# ML estimates (not simulated directly)

According to ML-r2SCAN, Ca2GaO3 (space group P21/c) has an estimated band gap of 2.99 eV.
According to ML-r2SCAN, Y2Pt3Cu (space group P63/mmc) has an estimated band gap of 0.00 eV.
According to ML-r2SCAN+rVV10, KYTe4 (space group P4/nbm) has a hole mass of 0.36 m_e.
According to ML-r2SCAN+rVV10, melt-quenched amorphous 62.4SiO2–15.6Al2O3–22ZrO2 (mol%) (remark: a learned potential made the glass) has a density of 2.98 g/cm³.
At the ML-r2SCAN level, ScNi4P2 (space group P42/mnm) shows a formation energy of -0.84 eV per atom.
At the ML-r2SCAN+U level, BaTh2O6 (space group C2/m) (temp. 300 K) shows an isotopically pure lattice thermal conductivity of 4.7 W/(m K).
According to ML-HSE06 with spin–orbit coupling, the junction between Ge0.875Si0.125 and Ge grown on Si0.78125Ge0.21875(001) (remark: this method failed a lab check) has a hole barrier from the first layer into the second of -0.14 eV.
According to ML-r2SCAN, KSbTeO6 (space group P2/c) has a shear modulus of 33.2 GPa.
According to ML-r2SCAN, the (104) surface of Fe2RhNi (space group Pmmm) has a surface energy of 2.16 J/m².
According to ML-r2SCAN, an amorphous SiO2–HfO2 dielectric stack incorporating a layer of Sc–Tc–O with cation fractions of 75% Sc and 25% Tc (remark: a learned potential made the glass; this method failed a lab check; the HfO2 is largely crystalline) has a threshold shift of -0.215 V.
At the ML-r2SCAN level, Ba2MgZn11Ge6 (space group P-3) shows a formation energy of -0.21 eV per atom.
According to ML-r2SCAN+rVV10 with HSE06 band edges, K(110)/LiTaO3(11−20) (lithium niobate type) has an electron barrier of 0.32 eV.
According to ML-HSE06, Ba3Te(C2O4)4 (space group P2/m) has an estimated band gap of 2.84 eV.
At the ML-r2SCAN+rVV10 level, the (110) surface of Li2ZnBi2 (space group P4/nmm) shows a work function of 3.93 eV.
According to ML-r2SCAN+rVV10, KScTe2 (space group I4/mcm) has a mean lattice thermal conductivity with one isotope of each element at 300 K by the Boltzmann equation in r2SCAN of 1.44 W/(m K).
At the ML-HSE06 with spin–orbit coupling level, the junction between Ga0.6875In0.3125As and In0.25Al0.5625Ga0.1875P grown on GaAs(001) (remark: this method failed a lab check) shows a hole barrier from the first layer into the second of 0.85 eV.